Surrogate-model predictions

film of cubic AlSb(110) on monoclinic HfSe3(001) | estimated r2SCAN+rVV10 | ideal work of separation (W_sep) 0.3 J/m^2
film of cubic LuPd(110) on cubic LaTe(100) | estimated r2SCAN+rVV10 | ideal work of separation (W_sep) 1.2 J/m^2
Os(0001) on NaCl(110) (rock salt structure) | estimated r2SCAN+rVV10 (remark: this method failed a lab check: a work of adhesion's change between two substrates) | separation work 0.6 J/m^2
film of trigonal Sc2C(0001) on hexagonal Tl(0001) | estimated r2SCAN+rVV10 | ideal work of separation (W_sep) 1.9 J/m^2